Machine-learning estimates, not calculations

## HfO2 (Pca21), Cu on Hf's site next to O on Hf's site
estimated HSE06 results
pairing energy (energy released on pairing) for Fermi level at the host's own trapped hole's level: 0.28 eV

## α-quartz SiO2 (P3221), P on Si's site next to Re on Si's site
surrogate HSE06 results
remark: shallow levels aren't counted
(2+/3+) CTL above the VBM: 0.78 eV

## monoclinic zirconia (P2_1/c, monoclinic), complex formed by a substitutional K impurity at the Zr site and an interstitial vanadium atom
estimated HSE06 results
remark: shallow levels aren't counted
(-/0) CTL below the CBM: 2.15 eV

## monoclinic gallium oxide, Ge–Lu defect pair (Ge_Ga–Lu_Ga)
surrogate HSE06 results
pairing energy (energy released on pairing) for neutral pair from neutral constituents: 0.03 eV

## diamond-cubic germanium, Al–In defect pair (Al_Ge–In_Ge)
ML-HSE06 results
pairing energy (energy released on pairing) for Al_Ge^{-} + In_Ge^{-} + 2 h⁺ → (Al_Ge-In_Ge)^{0}: -0.12 eV

## c-silicon, complex formed by In on a lattice site and an interstitial vanadium atom
estimated HSE06 results
pairing energy (energy released on pairing) for In_Si^{-} + vanadium_i^{2+} → (In_Si-vanadium_i)^{+}: 1.12 eV

## CuAu-I ordered As2GaIn (P-4m2, tetragonal), Fe–Nb defect pair (Fe_In–Nb_In), alloy in an ordered configuration
ML-predicted HSE06 results
pairing energy (energy released on pairing) for neutral pair from neutral constituents: 0.23 eV

## zinc-blende GeSi (F-43m, cubic), Mg–vacancy defect pair (Mg_Ge–V_Ge), alloy in an ordered configuration
ML-estimated HSE06 results
pairing energy (energy released on pairing) for neutral pair from neutral constituents: 1.47 eV

## bulk 2H-tungsten disulfide, migration of the Ca interstitial, 2+ charge state
ML-estimated HSE06 results
migration barrier: 1.38 eV

## HfSiO4 (I41/amd), Be on Hf's site next to La on Si's site
ML-estimated HSE06 results
pairing energy (energy released on pairing) for Fermi level at the conduction band minimum: 0.33 eV

## 3C-silicon carbide (F-43m, cubic), Ge–Ti defect pair (Ge_Si–Ti_C)
ML-HSE06 results
remark: shallow levels aren't counted
(0/+) CTL above the VBM: 0.91 eV

## hexagonal lanthanum oxide (P-3m1, trigonal), Fe–Mg defect pair (Fe_La–Mg_La)
ML-estimated HSE06 results
pairing energy (energy released on pairing) for Fe_La^{0} + Mg_La^{-} → (Fe_La-Mg_La)^{-}: 0.15 eV

## rutile germanium dioxide (P4_2/mnm, tetragonal), complex formed by a substitutional Cd impurity at the Ge site and an interstitial vanadium atom
surrogate HSE06 results
remark: shallow levels aren't counted
(-/0) CTL above the VBM: 3.57 eV

## bixbyite indium oxide, F–O defect pair (F_O–O_i)
ML-HSE06 results
pairing energy (energy released on pairing) for F_O^{+} + O_i^{2-} → (F_O-O_i)^{-}: 1.88 eV

## B1 magnesium oxide, vacancy–F defect pair (V_O–F_i)
ML-predicted HSE06 results
remark: shallow levels aren't counted
(0/+) CTL above the VBM: 3.74 eV

## rhombohedral lanthanum aluminate (R-3c, rhombohedral), Sn–Li defect pair (Sn_Al–Li_i)
estimated HSE06 results
remark: shallow levels aren't counted
(0/+) CTL above the VBM: 5.15 eV